Rough figures, taken from calculations and perturbed at random

[approximate HSE06] monoclinic HfO2, nearest-neighbor pair of substitutional Sn on the Hf sublattice and Ca substituting for Hf (remark: the host may rearrange around Ca_Hf–Sn_Hf(0)): 0/-2 charge-state transition energy above the VBM = 1.41 eV